Estimated by a model fitted to DFT

When the (F_O–Coᵢ) defect complex in m-hafnium oxide is calculated with ML-estimated HSE06 hybrid DFT (remark: shallow levels aren't counted), the ε(2+/3+) − Ev is 2.48 eV.

When H hopping between interstitial positions in bulk 2H-molybdenum disulfide (P6₃/mmc) (charge state -1) is calculated with ML-estimated HSE06 hybrid DFT, the migration barrier is 0.67 eV.

When C on Mg's site next to interstitial Fe in MgO (Fm-3m) is calculated with ML-HSE06 hybrid DFT, the binding energy for C_Mg (q = 0) + Feᵢ (q = 0) -> (C_Mg-Feᵢ) (q = 0) (isolated defects minus complex) is 2.77 eV.

We ran estimated HSE06 hybrid DFT on the (Mn_Al–Zn_Al) defect complex in wurtzite aluminum nitride (P6₃mc) and found that its binding energy for Mn_Al (q = +1) + Zn_Al (q = -1) -> (Mn_Al-Zn_Al) (q = 0) (isolated defects minus complex) is 0.71 eV.

When C replacing O complexed with the vanadium interstitial in cubic yttrium oxide (Ia3̄) is calculated with surrogate HSE06 hybrid DFT (remark: shallow levels aren't counted), the ε(2−/−) − Ev is 5.49 eV.

We ran estimated HSE06 hybrid DFT on the (Be_Al–P_O) defect complex in alpha-alumina (remark: shallow levels aren't counted) and found that its ε(2+/4+) − Ev is 1.79 eV.

When Co hopping between interstitial positions in rhombohedral lanthanum aluminate (R3̄c) (charge state +3) is calculated with ML-predicted HSE06 hybrid DFT, the migration barrier is 2.51 eV.

When the (Be_C–W_C) defect complex in cubic C (carbon) (Fd3̄m) is calculated with ML-estimated HSE06 hybrid DFT, the binding energy for Fermi energy at the valence band edge (isolated defects minus complex) is 3.62 eV.